| Compound | Space group | Case | Theory | Em [eV] |
|---|---|---|---|---|
| orthorhombic MgCaV2O7 | Pnma | Ca diffusion via vacancies, ion charge: 2, path: the easiest | ML-HSE06 on a learned potential's paths | 1.41 |